Estimates for ideal, clean interfaces

Calculations on Ru (10-11) grown on RhF3 (01-12) with ML-r2SCAN+rVV10 (remark: this method failed a lab check: work of separation) yield a work of separation (WoS) of 2.01 J/m².
With ML-r2SCAN+rVV10, we obtain for NbC (100) grown on NaCl (100) (remark: this method failed a lab check: work of separation) a work of separation (WoS) of 0.37 J/m².
Calculations on Nb2O5 (111) grown on SnO2 (110) with ML-r2SCAN+rVV10 yield a work of separation (WoS) of 0.95 J/m².
With ML-r2SCAN+rVV10, we obtain for Pm-3m LiTl(100) on P21/c ZrO2(11-1) (remark: this method failed a lab check: work of separation) a work of separation (WoS) of 1.22 J/m².
With ML-r2SCAN+rVV10, we obtain for LiI (110) grown on Tb2O2Te (103) a work of separation (WoS) of 0.55 J/m².
With ML-r2SCAN+rVV10, we obtain for CdP2 (100) grown on BaSe3 (001) a work of separation (WoS) of 0.89 J/m².
With ML-r2SCAN+rVV10, we obtain for SiTe2 (0001) grown on RbHoO2 (10-11) (remark: this method failed a lab check: work of separation) a work of separation (WoS) of 0.39 J/m².
With ML-r2SCAN+rVV10, we obtain for InTaO4 (110) grown on NaNO3 (10-14) a work of separation (WoS) of 0.83 J/m².
Calculations on Fm-3m CoSi2(110) on Pm-3m TaIr3(111) with ML-r2SCAN+rVV10 yield a work of separation (WoS) of 4.64 J/m².
Calculations on HfRu (111) grown on Au (100) with ML-r2SCAN+rVV10 yield a work of separation (WoS) of 3.49 J/m².
With ML-r2SCAN+rVV10, we obtain for AlN (10-10) grown on CaCrO4 (110) a work of separation (WoS) of 1.23 J/m².
Calculations on Fm-3m LaS(100) on Fm-3m Rb2Se(111) with ML-r2SCAN+rVV10 (remark: this method failed a lab check: work of separation) yield a work of separation (WoS) of 0.26 J/m².